Calculated results with some random noise added

When a complex of a Mg substitutional on Si and a vanadium substitutional on Si in 4H-SiC is calculated with approximate HSE06, the binding energy (positive if they attract) (Mg_Si(-1) + vanadium_Si(+1) → Mg_Si–vanadium_Si(0)) is 0.67 eV.

When yttrium on the hafnium site beside tantalum in place of one hafnium atom in HfZrO4 (Pc) (an ordered alloy) is calculated with approximate HSE06 (remark: some electrons of Ta_Hf–Y_Hf(-4) may be the host's own), the ε(-1/-4) above the valence band maximum is 5.39 eV.

When a complex of C in place of one O atom and a Zr_Ga substitution in beta-Ga2O3 (C2/m) is calculated with approximate HSE06, the transition level for +1/-1 relative to the VBM is 2.61 eV.

We ran approximate HSE06 on a nearest-neighbor pair of substitutional O on the P sublattice and O substituting for P in zinc-blende InP and found that its binding energy (positive if they attract) (Fermi level at mid-gap) is 0.21 eV.

When the Nb_Hf-Sn_Hf complex in monoclinic HfO2 is calculated with approximate HSE06, the binding energy (positive if they attract) (Nb_Hf(0) + Sn_Hf(0) → Nb_Hf–Sn_Hf(0)) is 0.29 eV.

When Cr migration by the interstitial mechanism in GaSb (F-43m) (zinc-blende, charge +1, unpaired electrons: 5) is calculated with approximate r2SCAN, the long-range migration barrier (in all three dimensions) is 0.39 eV.

When Si on the C sublattice and a single Sn atom replacing C side by side in diamond is calculated with approximate HSE06, the pair binding energy at total charge +2 is -0.77 eV.

When the H interstitial adjacent to Na on the Cd sublattice in zinc-blende CdTe is calculated with approximate HSE06, the defect-pair binding energy for Na_Cd(-1) + H_i(+1) → Na_Cd–H_i(0) is 0.65 eV.

When Zr(In) diffusing via V(In) in charge state -2 in bixbyite In2O3 is calculated with approximate HSE06, the migration barrier (in all three dimensions) is 2.24 eV.

When As on Si's site next to B on Si's site in α-quartz SiO2 is calculated with approximate HSE06, the +1/0 ionization level above the VBM is 0.83 eV.

We ran approximate HSE06 on N on O's site next to Y on La's site in hexagonal La2O3 and found that its binding energy of the pair in charge state -1 is 0.3 eV.

We ran approximate HSE06 on a nearest-neighbor pair of Y replacing a Zr atom and Nb substituting for Zr in monoclinic ZrO2 and found that its ε(+1/0) − E_V is -0.27 eV.

We ran approximate HSE06 on a complex of Ga at a Si site and a Cu atom at an interstitial site in diamond cubic Si and found that its binding energy with the Fermi level at the conduction band's bottom is 0.7 eV.

When a C atom occupying a N site next to C at a N site in wurtzite GaN (P63mc) is calculated with approximate HSE06, the charge-conserving binding energy for C_N(-1) + C_N(0) → C_N–C_N(-1) is 0.58 eV.

When a vacancy of Al next to a vacancy of O in α-Al2O3 is calculated with approximate HSE06 (remark: v_Al can rearrange into a lower defect), the energy gain upon v_Al(-3) + v_O(+1) → v_Al–v_O(-2) is 1.66 eV.

When Li migration by the interstitial mechanism in BeO (P63mc) (wurtzite, charge +1) is calculated with approximate r2SCAN, the migration enthalpy (within the (0 0 1) plane) is 1.08 eV.

When a vacant oxygen site in rutile GeO2 is calculated with approximate HSE06, the +2/0 ionization level above the VBM is 2.94 eV.

We ran approximate HSE06 on the nearest-neighbour configuration of the O monovacancy and substitutional N on the O site in crystalline InGaZnO4, with Ga and Zn ordered in rows and found that its binding energy (positive if they attract) (N_O(-1) + v_O(0) → N_O–v_O(-1)) is 0.22 eV.

We ran approximate HSE06 on Cu on Zn's site next to F on O's site in zincite (ZnO) and found that its defect-pair binding energy for Cu_Zn(0) + F_O(+1) → Cu_Zn–F_O(+1) is 0.16 eV.

When N substituting for O in bixbyite Sc2O3 is calculated with approximate HSE06, the +2/0 thermodynamic level (from VBM) is 1.74 eV.

We ran approximate HSE06 on Sc on Mg's site next to a vacancy of O in MgO (Fm-3m) and found that its ε(+1/0) referenced to the valence band edge is 5.42 eV.

We ran approximate HSE06 on Zr on the Al sublattice paired with substitutional S on the N site at nearest-neighbour distance in wurtzite AlN (P63mc) and found that its binding energy with pair and constituents neutral is 0.91 eV.

When Cl on S's site in zinc-blende ZnS is calculated with approximate HSE06 (remark: the host may rearrange around Cl_S(-1); at or just beyond a band edge in HSE06), the (+1/-1) level measured from the valence band maximum is 3.6 eV.

When O on P's site next to a vacancy of Ga in zinc-blende GaP (F-43m) is calculated with approximate HSE06, the energy of the -1/-2 transition below the conduction band bottom is 1.02 eV.

We ran approximate HSE06 on Ga on As's site next to Sn on Ga's site in zinc-blende GaAs (remark: Ga_As–Sn_Ga(0) can rearrange into a lower defect) and found that its binding energy of the neutral pair is 1.38 eV.

When interstitial vanadium diffusion in tetragonal SnO (charge state +2, unpaired electrons: 3) is calculated with approximate DFT-HSE06, the migration barrier in the (0 0 1) plane is 1.22 eV.

We ran approximate HSE06 on La hopping via vacancies in Y2O3 (Ia-3) (bixbyite, on Y's site, paired with a vacancy of Y, charge -3) and found that its rate-limiting migration barrier (in all three dimensions) is 3.5 eV.

When the Mo interstitial in charge state +4 in TiO2 (anatase) is calculated with approximate HSE06 (remark: If the spin changes on the way, to 2 unpaired electrons, the barrier in r2SCAN could be as low as 1.45 eV; If the spin changes on the way, to 2 unpaired electrons, the barrier in HSE06 could be as low as 1.45 eV), the hopping barrier for long-range diffusion (in all three dimensions) is 1.81 eV.

We ran approximate r2SCAN on Ti on Sn moving with a neighbouring V_Sn carrying total charge -4 in SnO2 (P42/mnm) (rutile) and found that its rate-limiting migration barrier (along [0 0 1]) is 3.35 eV.